crystal, space group, system, functional, remark, result
"Ca(110)/KLaO₂(101̄4) Schottky contact, lattice match 2", -, -, ML-r²SCAN+rVV10 with HSE06 band edges, this method failed a lab check, Ec − EF at the interface 0.80 eV
bcc Cr, -, dilute Pt solute, ML-r2SCAN, -, ΔH_sol (elemental solute reference) -0.20 eV
KAgAl₂Te₂S₂, #15, -, ML-r²SCAN+rVV10, -, estimated energy gap 2.26 eV
La₃AuSn₃, #44, "neutral Sn vacancy defect, Sn-rich", ML-r2SCAN, -, ΔEf 1.84 eV
GaHfRuZn, #131, -, ML-r2SCAN, -, plasma energy ħω_p 4.60 eV
CaOs₂As, #225, -, ML-r²SCAN+rVV10, -, elastic shear modulus 57 GPa
ScIn₄Ga₃P₈(011) slab, #20, from the bulk band edges, ML-HSE06, -, ionisation energy 5.60 eV
"AlAs₀.₈₇₅Sb₀.₁₂₅/Si₀.₄₃₇₅Ge₀.₅₆₂₅ heterojunction, coherently strained to (001)-oriented GaAs", -, -, ML-HSE06 + spin-orbit coupling, this method failed a lab check, conduction band offset of Si₀.₄₃₇₅Ge₀.₅₆₂₅ with respect to AlAs₀.₈₇₅Sb₀.₁₂₅ -0.11 eV
Ba₂Rh₂Ga(101̄4) slab, #166, -, ML-r²SCAN+rVV10, -, work function φ 2.61 eV
Zn₀.₄Sn₀.₃₆Si₀.₁₃Ga₀.₁₁O₁.₅₄ glass, -, -, ML-r²SCAN+rVV10, a learned potential made the glass, mass density 5.56 g/cm3
Y2SbAs3, P-3m1, (10-10) surface, ML-r²SCAN+rVV10, -, work function φ 4.24 eV
ScSi(010)/cubic TaN(100), -, -, ML-r²SCAN+rVV10, this method failed a lab check, interface separation energy 1.94 J/m^2